Neural-network predictions for real and hypothetical materials (not simulated directly)

At the ML-r2SCAN+rVV10 level, a (001) slab of Cl5In4Tl in I4/m (from the bulk band edges) shows an IP of 4.8 eV.
At the ML-r2SCAN+rVV10 level, the (11-1) surface of SbTeSe2 in P1 (from the bulk band edges) shows an IP of 5.1 eV.
At the ML-r²SCAN level, a (121) slab of CrSe3Y in Pnma (from the bulk band edges) shows an IP of 5.6 eV.
According to ML-HSE06, a (110) slab of Au2F12Zn in C2/c (from the bulk band edges) has an IP of 11.6 eV.
According to ML-HSE06, a (100) slab of Ag3La3Sb4 in I-43d (from the bulk band edges) has an IP of 4.0 eV.
According to ML-HSE06, a (110) slab of ordered W0.5Mo0.5SeS in Pmc2_1 (from the bulk band edges) has an IP of 5.4 eV.
At the ML-r²SCAN level, a (11-20) slab of BaO6PtU in P312 (from the bulk band edges) shows an IP of 6.0 eV.
At the ML-HSE06 level, a (110) slab of Ba2GeP2 in Ibam (from the bulk band edges) shows an IP of 2.2 eV.
At the ML-r²SCAN level, a (10-17) slab of GeNi3O6 in R3 (from the bulk band edges) shows an IP of 6.5 eV.
At the ML-HSE06 level, a (102) slab of BLiTe2 in I-42d (from the bulk band edges) shows an IP of 5.4 eV.
According to ML-HSE06, a (110) slab of CuScSe4Zn2 in I-42m (from the bulk band edges) has an IP of 6.1 eV.
According to ML-HSE06, the (100) surface of MgNb2O6 in P42/mnm (from the bulk band edges) has an IP of 8.8 eV.
According to ML-r²SCAN, a (100) slab of C7H13NO2S2 in P2_1 (from the bulk band edges) has an IP of 5.3 eV.
According to ML-HSE06, a (20-1) slab of Cu2S5Sr2Zr in C2/m (from the bulk band edges) has an IP of 5.9 eV.
According to ML-r²SCAN, the (110) surface of Ga2Te3 in Imm2 (from the bulk band edges) has an IP of 5.1 eV.
According to ML-r²SCAN, a (103) slab of Ca3CdO4 in Pmn2_1 (from the bulk band edges) has an IP of 4.4 eV.